Surrogate-model predictions

## Pm-3m HoTl(100) on I4_1/amd YSi2(101)
ML-r²SCAN+rVV10 results
work per unit area to separate the interface into two free surfaces: 2.66 J m⁻²

## Fe(110) on a B-terminated ScB2(0001) substrate
ML-r²SCAN+rVV10 results
remark: this method has passed no lab check, and failed one on pairs that react
reversible work per unit area to separate the interface into two free surfaces: 5.5 J m⁻²

## I4/mmm Mn2Au(001) on Pm-3m SrTiO3(110)
ML-r²SCAN+rVV10 results
remark: this method failed a lab check: work of separation
work per unit area to separate the interface into two free surfaces: 1.7 J m⁻²

## Pm-3m HfRu(100) on Fd-3m TiW(100) [bcc (100)]
ML-r²SCAN+rVV10 results
work per unit area to separate the interface into two free surfaces: 7.01 J m⁻²